A fitted model's guesses for possibly hypothetical materials (not first-principles results):

When Au4CuV3 (space group Pmmm) is calculated with ML-DFT-r2SCAN, the magnon bandwidth W is 346 meV.
We ran ML-DFT-r2SCAN on Rh7Zn (space group Fm-3m) and found that its reflectance at 650 nm is 82 %.
When Au3In12IrMg3Pd5 (space group P-62m) is calculated with ML-DFT-r2SCAN, the imaginary part of the interband dielectric function at 2 eV is 18.
We ran ML-r2SCAN+rVV10 on Se2SnSr (space group Cm) and found that its zero-point energy (ZPE) is 20 meV/atom.
We ran ML-DFT-HSE06 on Ba2S(CN2) (space group R-3m) and found that its estimated E_gap with SO coupling is 4.1 eV.
We ran ML-DFT-r2SCAN on Mn2NbSi (space group Fm-3m) and found that its reflectance at 650 nm is 52 %.
When FeNaO7P2 (space group P2_1) (temperature: 300 K) is calculated with ML-r2SCAN+U, the percentage contribution of four-phonon processes to the scattering of heat-carrying phonons is 23.
When AuBiCa4 (space group P2_1/m) is calculated with ML-DFT-r2SCAN, the vl is 3.3 km/s.
When ordered Na2Se0.5S0.5 (space group P-1) is calculated with ML-r2SCAN+rVV10, the θD is 294 K.
When Ag2Se6UY2 (space group C2/m) is calculated with ML-DFT-r2SCAN, the magnetic moment per atom is 0.00 μB/atom.
We ran ML-r2SCAN+rVV10 and r2SCAN on As2Ba3P4 (space group C2/c) and found that its frequency of the highest polar LO mode is 413 1/cm.
When BaFe2Ge2 (space group I4/mmm) is calculated with ML-DFT-r2SCAN, the product of electrical resistivity ρ and carrier mean free path λ is 77 ×10⁻¹⁶ Ω m².